Estimates, from a fitted model

# ML-estimated modulus of compression [GPa]
HfAu3, 168
Al2Ge0.935O4.408F1.61H0.39, 143
ZrGeSb [No. 129], 103
Mo0.74V0.26, 238
O4P3, 15.1
Ga1.9V0.1O3, 188
Na4Se7Zn5, 36.0
EuGeS2 [Pnma], 44.1
FeCoO2, 164
H3Ru, 128
Sb3BrO4, 28.7
SrGa2Pd2, 80
Cr0.67Te1.9Se0.1, 41.2
Mn0.9Zn0.1N, 153
Sr3V3Sb20, 45.4
P6Sb, 32.9
TiIS, 24.9
La3CaNi2P2Sb3, 72
Ho3TiSi5, 100
YbFePtMo, 161
SrN5.52O0.48, 41.0
Zn(BrO3)2, 20.8
Ti3Si0.57Sn0.43C2, 169
B0.2C0.8, 302